Surrogate-model predictions

According to ML-HSE06, an extra Cl atom between lattice sites with substitutional N on the O site as its nearest neighbour in rhombohedral LaAlO3 (remark: shallow levels aren't counted) has a location of ε(+1/0) above the valence band edge of 1.86 eV.

According to estimated HSE06, Ba at an In site paired with W replacing an In atom in zinc-blende InP (space group F-43m) has an association energy for Ba_In(-1) + W_In(+1) → Ba_In–W_In(0) of 0.55 eV.

At the surrogate HSE06 level, a single C atom replacing N immediately neighbouring an interstitial Cl atom in wurtzite AlN shows a binding energy (Fermi level at mid-gap) of 1.87 eV.

At the ML-estimated HSE06 level, one Al atom in place of a host In atom next to a single Sc atom replacing In in cubic In2O3 shows a neutral complex dissociation energy of -0.02 eV.

According to estimated HSE06, the Be_Zn-Mg_Zn complex in zinc-blende ZnS has an energy gain upon Be_Zn(+1) + Mg_Zn(0) → Be_Zn–Mg_Zn(+1) of 0.09 eV.

At the ML-hybrid DFT (HSE06) level, a carbon monovacancy complexed with vanadium at an interstitial site in 4H-SiC (space group P6<sub>3</sub>mc, #186) shows a binding energy (positive if they attract) (between neutral defects) of 3.89 eV.

According to ML-estimated HSE06, the Ca_Hf-Cu_Zr pair in HfZrO4 (space group Pc) (an ordered alloy) (remark: shallow levels aren't counted) has a transition level below conduction band (-3/-4) of 3.33 eV.

At the estimated HSE06 level, substitutional N on the Ga site and Li substituting for Ga side by side in wurtzite GaN (space group P63mc) (remark: shallow levels aren't counted) shows a E(+2/+1) − E_VBM of 0.14 eV.